crystal & symmetry & method & spin splitting of the conduction band [meV] \\
\hline
K$_3$Na$_2$F$_5$ & Immm, no. 71 & ML-r²SCAN + spin-orbit coupling & 0 \\
N$_{32}$H$_{30}$Al$_2$ & P$\bar{1}$, no. 2 & ML-r²SCAN + spin-orbit coupling & 0 \\
TlPbICl$_2$ & P4$_2$nm, no. 102 & ML-r²SCAN + spin-orbit coupling & 71 \\
Mg$_{12}$AlPo$_9$S & C2/c, no. 15 & ML-r²SCAN + spin-orbit coupling & 0 \\
C13H9ClCu2N4 & P-1 & ML-r²SCAN + spin-orbit coupling & 0 \\
Cs2ThF6 & P-62m & ML-r²SCAN + spin-orbit coupling & 0 \\
K$_2$NbCl$_4$F$_2$ & C2/m, no. 12 & ML-r²SCAN + spin-orbit coupling & 0 \\
Li$_4$BeF$_6$ & Cc, no. 9 & ML-r²SCAN + spin-orbit coupling & 0 \\